Estimates for ideal, clean interfaces

compound; method; remark; work of separation [J m⁻²]
Pnnm CuSe2(001) on Fm-3m TiN(100); ML-predicted r²SCAN+rVV10; -; 1.13
gallium arsenide (111)B on a calcium peroxide (001) substrate; ML-predicted r²SCAN+rVV10; -; 1.1
ruthenium aluminide (110) on a xenon difluoride (101) substrate; ML-predicted r²SCAN+rVV10; this method failed a lab check: work of separation; 2.75
indium phosphide (100) on an aluminum arsenide (100) substrate; ML-predicted r²SCAN+rVV10; -; 2.65
Fm-3m Au(110) on Fd-3m LiZn(110); ML-predicted r²SCAN+rVV10; -; 2.72
Mo3Ge(111) on a calcium fluoride (111) substrate; ML-predicted r²SCAN+rVV10; this method failed a lab check: work of separation; 1.38
copper(110) on a LiAlSi(110) substrate; ML-predicted r²SCAN+rVV10; this method failed a lab check: work of separation; 2.69
barium indate (100) on a lead zirconate (001) substrate; ML-predicted r²SCAN+rVV10; -; 2.12
Ti2GaN(0001) on a copper germanium telluride (010) substrate; ML-predicted r²SCAN+rVV10; -; 2.71
molybdenum(100) on a calcium sulfide (100) substrate; ML-predicted r²SCAN+rVV10; this method failed a lab check: work of separation; 1.45
CuAu(101)/hafnium carbide (001); ML-predicted r²SCAN+rVV10; this method has passed no lab check, and failed one on pairs that react; 2.13
copper dialuminide (110) on a Zr2N2S(0001) substrate; ML-predicted r²SCAN+rVV10; this method failed a lab check: work of separation; 1.41
cesium hexachlorostannate (110) on a gallium antimonide (110) substrate; ML-predicted r²SCAN+rVV10; -; 0.22
P63/mmc Hf(10-10) on Fm-3m RbCl(100); ML-predicted r²SCAN+rVV10; this method failed a lab check: work of separation; 0.54
Fm-3m HfO2(111) on P-3m1 Pr2O2S(0001); ML-predicted r²SCAN+rVV10; -; 1.02
P63mc AlN(10-10) on C2/c Nb2O5(001); ML-predicted r²SCAN+rVV10; -; 1.1